compound; space group; functional; result
SrPd2Sn; R-3m; ML-r2SCAN meta-GGA; lowest principal unscreened plasma frequency 2.81 eV
CaBiVO5; P-1; ML-r2SCAN meta-GGA; predicted band gap with SOC 3.07 eV
Sr3TiO4; C2/m; ML-r2SCAN+U; ν 0.254
Ag2Te2Pd3Bi; P6_3mc; ML-r2SCAN meta-GGA; total magnetic moment per atom 0.000 μ_B/atom
Sr2AgS3; Immm; ML-r2SCAN+rVV10; bulk modulus of elasticity 56 GPa
YAgSi; P-62m; ML-r2SCAN meta-GGA; wavelength at the reflectance minimum 585 nm
ordered Zr0.5Ti0.5As; P-6m2; ML-r2SCAN meta-GGA; volume-specific absorption cross-section σ_abs/V of a small sphere in H₂O (400–700 nm) 15.4 μm²/μm³
Cs2NaP; Cmcm; ML-r2SCAN+SOC; SOC-induced valence-band spin splitting 0.00 meV
Sr3Ti4Sn4; Immm; ML-r2SCAN meta-GGA; average sound velocity 2.90 km s⁻¹
MgFe2Co3; P4/mmm; ML-r2SCAN meta-GGA; volume-specific absorption cross-section σ_abs/V of a small sphere in H₂O (400–700 nm) 13.5 μm²/μm³
OsUF6; P42/m; ML-r2SCAN+U; volume 14.8 A^3/atom
Ca5Au4Mn2; C2/m; ML-r2SCAN meta-GGA; lightness in the CIE L*a*b* color space 81.6
Li5AsSe3SCl2; I222; ML-r2SCAN+rVV10 shifted to the HSE06 gap; α_dir(589 nm) 0.0 per μm
Zn3Cr2O8; C2; ML-r2SCAN+U shifted to the HSE06 gap; threshold energy for direct absorption of 10 per micrometer 2.33 eV
Zr5BiMoRu2Pb3; Cmcm; ML-r2SCAN meta-GGA; interband ε2 averaged over 800–2500 nm 33.9
La3Nd2Fe12Au9O39; Pc; ML-r2SCAN meta-GGA; ν 0.324